Predictions of a model fitted to DFT for known or invented materials (not first-principles results)

Ni2HfLa in #123 was studied in ML-r²SCAN, where its universal anisotropy index equals 0.37.